monoclinic Ba3CuAu (C2/m, No. 12) was studied in ML-r2SCAN+rVV10, where its compression modulus equals 16.1 GPa. orthorhombic SrMg7SnHg7S17 (Cmm2, No. 35) was studied in ML-r²SCAN, where its compression modulus equals 55 GPa. Within ML-r²SCAN, tetragonal YRh4LaSi2 (P4/mmm, No. 123) is found to have a compression modulus of 140 GPa. Within ML-r2SCAN+D4, trigonal TaBAs (P-3m1, No. 164) is found to have a compression modulus of 85 GPa.